At the ML-DFT (r2SCAN) level, O$_6$SeTe [P2$_1$/c] shows a Poisson's ratio of 0.176.

At the ML-r²SCAN+U level, Ca$_2$Fe$_2$O$_{16}$Ta$_2$Ti$_3$ [P6$_3$] shows a Poisson's ratio of 0.308.

According to ML-DFT (r2SCAN), AsLa$_2$P [R$\bar{3}$m] has a Poisson's ratio of 0.237.

According to ML-DFT (r2SCAN), YPt2Ni [Pnma] has a Poisson's ratio of 0.329.